Estimated by a model fitted to DFT

Cr in an interstitial position neighboring a vacancy on the Hf sublattice in ordered Hf₀.₅Zr₀.₅O₂ (Pc, monoclinic) (alloy with ordered site occupancy) was studied in estimated DFT-HSE06 (remark: shallow levels aren't counted), where its E(3-/2-) - E_VBM equals 4.08 eV.
Within ML-predicted DFT-HSE06, a substitutional S impurity at the N site neighboring a substitutional Mn impurity at the Al site in wurtzite aluminum nitride is found to have a binding energy Eb (positive = bound) for EF at the CBM of 0.92 eV.
Within surrogate DFT-HSE06, a vacancy on the O sublattice neighboring a substitutional Ca impurity at the Ge site in alpha-quartz germanium dioxide (remark: shallow levels aren't counted) is found to have an E(1-/0) - E_VBM of 4.09 eV.
F in an interstitial position neighboring a substitutional C impurity at the Hf site in m-hafnium oxide was studied in estimated DFT-HSE06, where its binding energy Eb (positive = bound) for C(Hf)[4-] + Fᵢ[1-] ⇌ (C(Hf)-Fᵢ)[5-] equals -0.16 eV.